Approximate values from a learned model for known or invented materials:

| Formula | Symmetry | Case | Method | Remark | Result |
|---|---|---|---|---|---|
| CuCoNb$_6$ | Pm-3 | (110) surface plane | ML-r2SCAN | - | surface formation energy 2.59 J m⁻² |
| amorphous Al$_{0.6}$Si$_{0.4}$O$_{1.7}$–InGaAs$_2$ interface | - | - | ML-r²SCAN with hybrid band edges | a learned potential made the glass; this method failed a lab check | conduction band offset (insulator relative to the semiconductor) 3.92 eV |
| Ag$_4$Se$_2$S | C2/m | - | ML-r2SCAN | - | bulk modulus B$_0$ 47.0 GPa |
| Ca3Mg2Pt3 | P63/mcm | - | ML-r2SCAN | - | modulus of elasticity in shear 28.9 GPa |